A fitted model's guesses for materials that may not exist (not simulated directly):

CaPd2Al5 [Immm]; ML-r²SCAN; L* value: 80.3